Estimates, from a fitted model

Table. ML-estimated bulk modulus [GPa].
Be1.7Zn0.3SnO4, 190
SiC2, 240
Ce5O3, 69
LaCoO4, 110
Mg6Tl4Ge3Te2S18, 34
AuOs4P12, 190
K11Zn2P5, 19
AlS, 32
Sc2HgS4 [No. 227], 80
Co3P, 200
Ni2Ti3O8, 180
CaGd2Al2O7, 180
Ba2SrTl2(CuO4)2, 110
Nb3S4, 100
Rb2Gd6Zr9O28, 150
Co0.4Mn0.6, 130